Values estimated by a neural network for known or invented materials.

ML-r2SCAN+rVV10 with HSE06 band edges run on GaNa₃K₆Sb₄ [P6₃/mmc], interstitial H, Δμ at the growth limit of lowest defect ΔH_f (remark: further charges may be stable) finished: E_form at the VBM (q = -1) = 2.08 eV
ML-r2SCAN+rVV10 with HSE06 band edges run on CdZn3Te4 [P-43m], Al on Zn's site, in the growth that favours it most (remark: further charges may be stable) finished: E_form at the VBM (q = -1) = 3.44 eV
ML-r2SCAN with HSE06 band edges run on alpha-dilithium oxide, substitutional Fe on the Li site, Δμ at the growth limit of lowest defect ΔH_f (remark: further charges may be stable) finished: E_form at the VBM (q = -1) = 8.63 eV
ML-r2SCAN with HSE06 band edges run on strontium chloride fluoride [P4/nmm], substitutional Y on the Sr site, Δμ at the growth limit of lowest defect ΔH_f (remark: further charges may be stable) finished: E_form at the VBM (q = -1) = 8.45 eV
ML-r2SCAN with HSE06 band edges run on AgHoBaTe₃ [Cmcm], substitutional F on the Te site, Δμ at the growth limit of lowest defect ΔH_f (remark: further charges may be stable) finished: E_form at the VBM (q = -1) = 3.79 eV
ML-r2SCAN+rVV10 with HSE06 band edges run on InGaSb2 [P-4m2], Cr on In's site, in the growth that favours it most (remark: further charges may be stable) finished: E_form at the VBM (q = -1) = 1.61 eV
ML-r2SCAN with HSE06 band edges run on Rh₂Sr₂O₂Se₃ [C2/m], interstitial H, Δμ at the growth limit of lowest defect ΔH_f (remark: further charges may be stable) finished: E_form at the VBM (q = -1) = 2.88 eV
ML-r2SCAN with HSE06 band edges run on SnAg₂GeS₄ [Pmn2₁], substitutional Sb on the Sn site, Δμ at the growth limit of lowest defect ΔH_f (remark: further charges may be stable) finished: E_form at the VBM (q = -1) = 2.40 eV
ML-r2SCAN with HSE06 band edges run on RuSi₄P₄ [P1], substitutional Se on the P site, Δμ at the growth limit of lowest defect ΔH_f (remark: further charges may be stable) finished: E_form at the VBM (q = -1) = 3.78 eV
ML-r2SCAN+rVV10 with HSE06 band edges run on MgCa₃Te₄ [P4̄3m], substitutional La on the Ca site, Δμ at the growth limit of lowest defect ΔH_f (remark: further charges may be stable) finished: E_form at the VBM (q = -1) = 4.58 eV
ML-r2SCAN+rVV10 with HSE06 band edges run on Ag₅RbTe₃ [P4₂/mnm], interstitial H, Δμ at the growth limit of lowest defect ΔH_f (remark: further charges may be stable) finished: E_form at the VBM (q = -1) = 2.34 eV
ML-r2SCAN with HSE06 band edges run on CuSi2P3 [Cc], V on Cu's site, in the growth that favours it most (remark: further charges may be stable) finished: E_form at the VBM (q = -1) = 3.37 eV
ML-r2SCAN with HSE06 band edges run on magnesium metasilicate [C2/c], substitutional F on the O site, Δμ at the growth limit of lowest defect ΔH_f (remark: further charges may be stable) finished: E_form at the VBM (q = -1) = 8.04 eV
ML-r2SCAN+rVV10 with HSE06 band edges run on gallium sesquitelluride [Cc], substitutional Mg on the Ga site, Δμ at the growth limit of lowest defect ΔH_f (remark: further charges may be stable) finished: E_form at the VBM (q = -1) = 0.90 eV
ML-r2SCAN+rVV10 with HSE06 band edges run on Si₂SeS₃ [Cm], substitutional Rh on the Si site, Δμ at the growth limit of lowest defect ΔH_f (remark: further charges may be stable) finished: E_form at the VBM (q = -1) = 4.08 eV
ML-r2SCAN+rVV10 with HSE06 band edges run on CsSmSiS4 [P212121], F on S's site, in the growth that favours it most (remark: further charges may be stable) finished: E_form at the VBM (q = -1) = 4.88 eV
ML-r2SCAN with HSE06 band edges run on In₆KAs₅Te₂ [P4̄m2], substitutional I on the Te site, Δμ at the growth limit of lowest defect ΔH_f (remark: further charges may be stable) finished: E_form at the VBM (q = -1) = 1.97 eV
ML-r2SCAN with HSE06 band edges run on Pt₂RbS₃ [R3̄m], substitutional Se on the S site, Δμ at the growth limit of lowest defect ΔH_f (remark: further charges may be stable) finished: E_form at the VBM (q = -1) = 2.72 eV
ML-r2SCAN with HSE06 band edges run on titanite-type TaAlCaO₅, interstitial H, Δμ at the growth limit of lowest defect ΔH_f (remark: further charges may be stable) finished: E_form at the VBM (q = -1) = 6.35 eV
ML-r2SCAN with HSE06 band edges run on wurtzite-derived Zn₂PN₃, N interstitial, Δμ at the growth limit of lowest defect ΔH_f (remark: further charges may be stable) finished: E_form at the VBM (q = -1) = 7.76 eV
ML-r2SCAN with HSE06 band edges run on InYAs₂ [P3m1], substitutional F on the Y site, Δμ at the growth limit of lowest defect ΔH_f (remark: further charges may be stable) finished: E_form at the VBM (q = -1) = 2.79 eV
ML-r2SCAN with HSE06 band edges run on VYS₄ [I4₁/amd], Y vacancy defect, Δμ at the growth limit of lowest defect ΔH_f (remark: further charges may be stable) finished: E_form at the VBM (q = -1) = 4.13 eV
ML-r2SCAN with HSE06 band edges run on Be4Te3S [P-4m2], S vacancy, in the growth that favours it most (remark: further charges may be stable) finished: E_form at the VBM (q = -1) = 5.18 eV
ML-r2SCAN with HSE06 band edges run on zinc germanium diarsenide [I4̄2d], As-on-Zn antisite, Δμ at the growth limit of lowest defect ΔH_f (remark: further charges may be stable) finished: E_form at the VBM (q = -1) = 3.09 eV
ML-r2SCAN+rVV10 with HSE06 band edges run on BeRh₂SiTe₄ [P1̄], interstitial H, Δμ at the growth limit of lowest defect ΔH_f (remark: further charges may be stable) finished: E_form at the VBM (q = -1) = 2.08 eV
ML-r2SCAN with HSE06 band edges run on AgZnAsS4 [Pna21], Pt on S's site, in the growth that favours it most (remark: further charges may be stable) finished: E_form at the VBM (q = -1) = 4.44 eV
ML-r2SCAN with HSE06 band edges run on SnPtSe [Pca2₁], substitutional F on the Se site, Δμ at the growth limit of lowest defect ΔH_f (remark: further charges may be stable) finished: E_form at the VBM (q = -1) = 2.51 eV
ML-r2SCAN+rVV10 with HSE06 band edges run on hafnium(IV) sulfide [R3̄m], substitutional I on the S site, Δμ at the growth limit of lowest defect ΔH_f (remark: further charges may be stable) finished: E_form at the VBM (q = -1) = 4.04 eV
ML-r2SCAN with HSE06 band edges run on InBi₂AgTe₅ [Cmm2], substitutional Zn on the In site, Δμ at the growth limit of lowest defect ΔH_f (remark: further charges may be stable) finished: E_form at the VBM (q = -1) = 0.52 eV
ML-r2SCAN with HSE06 band edges run on In₂SrSe₂S₃ [P2₁/c], substitutional P on the S site, Δμ at the growth limit of lowest defect ΔH_f (remark: further charges may be stable) finished: E_form at the VBM (q = -1) = 2.62 eV
ML-r2SCAN with HSE06 band edges run on V₃LaO₉ [P2₁/m], substitutional Ge on the vanadium site, Δμ at the growth limit of lowest defect ΔH_f (remark: further charges may be stable) finished: E_form at the VBM (q = -1) = 3.89 eV
ML-r2SCAN with HSE06 band edges run on Ca₂MgO₃ [Pnma], substitutional Li on the Mg site, Δμ at the growth limit of lowest defect ΔH_f (remark: further charges may be stable) finished: E_form at the VBM (q = -1) = 2.04 eV